Estimates, from a fitted model

Columns: ML-estimated polycrystalline bulk modulus [gigapascals]; ML-estimated enthalpy of formation from the elements [eV atom⁻¹]; ML-estimated polycrystalline Young's modulus [GPa]; ML-estimated coefficient of thermal expansion [ppm/K]; ML-estimated Debye temperature θ_D [kelvins]
K6Ca8O11, 65 -2.56 91 16.5 450
MnBaH9, 27.2 -0.18 47.2 19.8 350
Tm2Si4N6C, 168 -1.42 288 4.0 650
Bi24Co3Ta2Ce6As4, 58 -0.42 69 15.2 160
Al2Yb2BaO7, 141 -3.57 197 8.4 460
Ni0.94Ir0.06, 201 0.00 228 12.4 440
Co3Zr, 165 -0.29 150 10.9 340
CoAs0.6Sb0.4, 141 -0.27 191 11.5 370
Ti0.83W0.17C, 264 -0.85 495 7.6 800
Y2Mg0.97Ni1.9Ge0.03, 69 -0.36 77 14.6 280
GdPd3B0.1716In0.2684, 136 -0.82 123 12.3 240
TbP12Co4, 156 -0.58 267 8.3 600
Ge5Te6 (space group No. 166), 37.6 -0.15 49.7 16.6 190
MnSr9LiP7O28, 88 -3.11 105 12.1 460
MoZnS3 (space group No. 194), 59 -0.87 84 9.5 310
Ca6Er4SnIr4O22, 150 -2.63 142 8.9 380